Within ML-r2SCAN+D3, amorphous Ge17As7S63Se13 (remark: a learned potential made the glass) is found to have a predicted Eg excluding tail states of 2.25 eV.